Surrogate-model predictions

## β-Ga2O3 (C2/m), Na on Ga's site next to interstitial Cr
ML-predicted HSE results
remark: shallow levels aren't counted
Ec − ε(+/0): 1.99 eV

## HfZrO4 (Pc), Sb on Zr's site next to W on Hf's site, an ordered alloy
ML-predicted HSE results
remark: shallow levels aren't counted
Ec − ε(3+/2+): 2.57 eV